compound  space group  system  functional  remark  result
AgBa₂NRu  No. 160  (101̄4) slab  an ML model of the study of adsorption in HSE06 (starting from r2SCAN's structures)  -  adsorption energy E_ads of O at the HSE06 level -1.1 eV
F₇KLa₂  No. 71  -  ML-DFT-r2SCAN  -  hole effective mass 6 m₀
LaMg₁₁  No. 141  (101) slab  ML-DFT-r2SCAN  -  workfunction 3.6 eV
B₂LaNi  No. 62  (210) slab  ML-DFT-r2SCAN  -  specific surface energy 1.3 J m⁻²
Gd₂H₅Ni₃Sn₂Ta₂  No. 134  migration of the hydrogen vacancy, path: the easiest  ML-r2SCAN on a learned potential's paths  -  migration energy barrier 1.0 eV
amorphous ZrO₂–AgTi interface  -  -  ML-DFT-r2SCAN  a learned potential made the glass  unrelaxed work of separation 2.5 J m⁻²
Li3NbO4  I-43m  interstitial H  ML-DD-RSH-CAM  further charges may be stable  acceptor ionization energy (-1/0) 6.0 eV
interface of In₀.₁₈₇₅Al₀.₆₈₇₅Ga₀.₁₂₅As with In₀.₄₃₇₅Ga₀.₅₆₂₅As₀.₄₃₇₅P₀.₅₆₂₅ (substrate: InAs(110))  -  -  ML-HSE06 + spin-orbit coupling  this method failed a lab check  valence band offset Ev(In₀.₁₈₇₅Al₀.₆₈₇₅Ga₀.₁₂₅As) − Ev(In₀.₄₃₇₅Ga₀.₅₆₂₅As₀.₄₃₇₅P₀.₅₆₂₅) -0.1 eV
amorphous Si-H (19 at.% H, balance Si, mass density 2.564 g cm⁻³)  -  -  ML-r2SCAN+rVV10  a learned potential made the glass  modulus of elasticity 127 GPa
Al0.3125Ga0.6875As/Al0.4375Ga0.5625As0.75P0.25 on GaAs(001)  -  -  ML-HSE06 + spin-orbit coupling  this method failed a lab check  valence band offset Ev(Al₀.₃₁₂₅Ga₀.₆₈₇₅As) − Ev(Al₀.₄₃₇₅Ga₀.₅₆₂₅As₀.₇₅P₀.₂₅) 0.2 eV
amorphous Ge27In15Se58  -  -  ML-r2SCAN+rVV10  a learned potential made the glass  modulus of elasticity 27 GPa
CaPtO₃ (010) covered by CdF₂ (111)  -  -  ML-r2SCAN+rVV10 with HSE06 band edges  -  valence band offset Ev(CdF₂) − Ev(CaPtO₃) -3.6 eV